Within ML-r2SCAN+U, Li4Cr5O10 (P1) is found to have an estimated least direct gap of 0.79 eV.

Gd5O4(TeO3)2Cl3 (No. 12) was studied in ML-r²SCAN, where its estimated least direct gap equals 3.96 eV.

Within ML-HSE06+D3, PbY8Ta3O21 (P1) is found to have an estimated least direct gap of 2.30 eV.

Within ML-vdW-DF-cx, ThRuH6 (No. 166) is found to have an estimated least direct gap of 2.18 eV.

Ba2Mg(BO3)2 (No. 12) was studied in ML-HSE06+D3, where its estimated least direct gap equals 6.49 eV.

Ho3InO6 (No. 148) was studied in ML-HSE (remark: 4f levels left out), where its estimated least direct gap equals 5.19 eV.

Y7Sc4AlN12 (Pm) was studied in ML-HSE, where its estimated least direct gap equals 1.38 eV.

Pr2Si2Se7 (No. 2) was studied in ML-r²SCAN (remark: 4f levels left out), where its estimated least direct gap equals 2.17 eV.

BaIrTeO6 (No. 163) was studied in ML-HSE, where its estimated least direct gap equals 1.88 eV.

Cs3FrH4 (No. 139) was studied in ML-r2SCAN+rVV10, where its estimated least direct gap equals 2.23 eV.

C18H30CoN8Se10 (P-1) was studied in ML-r2SCAN+rVV10, where its estimated least direct gap equals 0.92 eV.

Within ML-r2SCAN+U, Cd11V6O26 (No. 2) is found to have an estimated least direct gap of 2.77 eV.

Within ML-HSE, BaAc4O7 (No. 31) is found to have an estimated least direct gap of 4.23 eV.

Li2ScF5 (No. 123) was studied in ML-HSE, where its estimated least direct gap equals 8.74 eV.

CsFr(BH4)2 (No. 166) was studied in ML-HSE, where its estimated least direct gap equals 6.71 eV.

Within ML-r²SCAN, ordered CaTe0.25S0.75 (No. 13) is found to have an estimated least direct gap of 2.24 eV.

SrIn2S4 (No. 70) was studied in ML-r2SCAN+rVV10, where its estimated least direct gap equals 2.66 eV.

CsAg3S2 (R3) was studied in ML-r2SCAN+rVV10, where its estimated least direct gap equals 1.61 eV.

Within ML-r²SCAN, SbNF10 (No. 85) is found to have an estimated least direct gap of 4.25 eV.

Ca3In2Ti3O12 (Ia-3d) was studied in ML-r²SCAN, where its estimated least direct gap equals 4.23 eV.

Cu6In6Si11P20Se4 (No. 1) was studied in ML-HSE, where its estimated least direct gap equals 1.65 eV.

Within ML-r2SCAN+U+rVV10, K3ZnMn2F9 (No. 164) is found to have an estimated least direct gap of 4.03 eV.

BaSe2 (No. 71) was studied in ML-HSE, where its estimated least direct gap equals 1.75 eV.

Within ML-HSE, Cu4PtO5 (No. 84) is found to have an estimated least direct gap of 2.34 eV.